Estimates, from a fitted model

# ML-estimated fundamental gap [eV]; ML-estimated static dielectric constant
Ga4NiO8Zn is 3.84 10
TeTlSe2 is 0.79 36
GeV2O6 is 1.16 37
Al0.88ZnGa1.12S4 is 3.86 8
RuTlO2 is 0.81 27
LaSb0.71Y0.29Te is 0.26 22
BiSCl0.82I0.18 is 1.78 45
Pr0.98Gd0.02BS3 is 2.68 15